Estimated by a model fitted to DFT

Q: What does estimated HSE06 give for carbon on the oxygen site next to a Fe_Si substitution in α-quartz SiO2 (remark: shallow levels aren't counted)?
A: The +3/+2 level, VBM-referenced is 0.33 eV.